Rough figures, taken from calculations and perturbed at random

crystal; case; functional; remark; binding energy (positive if they attract) (C_O(-2) + F_i(-1) → C_O–F_i(-3)) [eV]
monoclinic hafnium oxide; (F_i–C_O) defect complex; approximate hybrid DFT (HSE06); "C_O–F_i can rearrange into a lower defect; F_i can rearrange into a lower defect"; -0.22